Machine-learning estimates, not calculations

| compound | method | remark | work of separation (WoS) [J m-2] |
|---|---|---|---|
| cubic Mo₃Ge(100) on top of rhombohedral Sb₂TeSe₂(0001) | surrogate r2SCAN+rVV10 | this method failed a lab check: work of separation | 2.27 |